# Properties predicted by machine learning for real and hypothetical materials (not simulated directly)

We ran ML-r2SCAN meta-GGA on a neutral silver vacancy defect in Ag4MgCa [F-43m] (Ag-rich) and found that its ΔE_f is 0.78 eV.
When the B impurity in HCP Co at T = 600 K is calculated with ML-r2SCAN meta-GGA, the grain boundary segregation free energy is -1.31 eV.
We ran ML-r2SCAN+rVV10 on P42/mnm TiO2(110) on Cmcm VB(111) (remark: this method failed a lab check) and found that its work of separation (WoS) is 1.77 J m-2.
When amorphous titanium silicon calcium oxynitride (Ti0.73Si0.13Ca0.14O0.744N0.744) is calculated with ML-r2SCAN with HSE06's shift (remark: a learned potential made the glass; this method failed a lab check), the estimated optical band gap E_g from the Tauc plot is 3.08 eV.
When Ta2ZnF12 [P-1] is calculated with ML-HSE06 hybrid DFT, the ε_∞ is 2.22.
We ran ML-r2SCAN+rVV10 with HSE06 band edges on the cubic AuZn (111)/hexagonal PbI2 (0001) [4H polytype] interface (remark: this method failed a lab check) and found that its Schottky barrier to the conduction band is -0.30 eV.
When a tetragonal Bi2O2Te (112)/tetragonal Sr2ZnN2 (001) junction is calculated with ML-r2SCAN+rVV10 (remark: this method failed a lab check), the work of separation (WoS) is 1.02 J m-2.
When monolayer SnSe2 on WSi2(110) is calculated with ML-r2SCAN+rVV10, the ideal work of separation (unrelaxed) is 2.58 J m-2.
We ran ML-HSE06 hybrid DFT on amorphous Se0.55As0.23S0.22 (remark: a learned potential made the glass) and found that its estimated band gap excluding tail states is 2.31 eV.
We ran ML-r2SCAN meta-GGA on MoSn15Ge8Si7As [P1] and found that its average linear thermal expansivity at T = 300 K is 5.9 10⁻⁶/K.
We ran ML-r2SCAN with hybrid band edges on 3C-SiC with a ScO1.29P0.14 overlayer (remark: a learned potential made the glass; this method failed a lab check) and found that its conduction band discontinuity (Sc1O1.29P0.14 minus 3C-SiC) is 2.46 eV.
We ran ML-HSE06+SOC on Al0.8125Ga0.1875N/In0.0625Ga0.9375N on GaN(10−10) (remark: this method failed a lab check) and found that its E_c(In0.0625Ga0.9375N) - E_c(Al0.8125Ga0.1875N) is -1.00 eV.